Estimated by a model fitted to DFT

crystal & method & remark & W$_{sep}$ [J m⁻²] \\
\hline
P63/mmc Cd(0001) on P-6m2 NbN(10-12) & ML-r2SCAN+rVV10 & - & 2.43 \\
Pt (110) (Fm$\bar{3}$m) on top of K$_{2}$HgO$_{2}$ (001) (I4/mmm) & ML-r2SCAN+rVV10 & this method failed a lab check: work of separation & 0.55 \\
Pt (110) (Fm$\bar{3}$m) on top of V$_{5}$Si$_{3}$ (100) (I4/mcm) & ML-r2SCAN+rVV10 & - & 5.88 \\
Fm-3m LuS(100) on P213 FeSi(110) & ML-r2SCAN+rVV10 & this method failed a lab check: work of separation & 2.33 \\